crystal, functional, remark, formation energy per atom [eV/atom]
amorphous Sb46Ge14Te40, ML-r2SCAN+rVV10, a learned potential made the glass, 0.1